Estimates, from a fitted model

For each compound: ML-estimated thermal conductivity κ [W/(m K)]; ML-estimated melting temperature T_m [kelvin]; ML-estimated bulk modulus [GPa]; ML-estimated Young's modulus [GPa]
Al$_{4}$SnSe$_{7}$ 1.1 1255 29.2 43
Na3LaAs2 1.8 1283 38.7 63
CaZr$_{2}$PbO$_{6}$ 1.9 2121 140 190
HoHf$_{3}$N$_{5}$ 4.2 2790 210 320
KSbTe2 0.80 913 24.1 33
MoTe5 (space group Cmcm) 7.4 867 27.9 35
Mg$_{0.018}$Mn$_{0.03}$Ga$_{2}$Fe$_{0.072}$Ni$_{2.88}$Ge$_{3}$O$_{12}$ 5.3 1728 186 210
CeFeSb 2.6 1630 70 90
HoLiGe 2.9 1679 66 120
HoWBrO$_{4}$ 2.6 1617 70 73
ZnCrS$_{2}$ 2.9 1581 68 71
Ti$_{2}$BS 31 2249 164 270
CePd₁.₆₆Ge₂.₃₄ 10 1422 102 120
CoOCl 6.2 959 38.0 60
BaNaP$_{2.4}$As$_{0.6}$H$_{3}$N$_{3}$O$_{6}$ 1.3 930 44.4 67
Na$_{2}$YBiF$_{8}$ 1.3 1057 62 73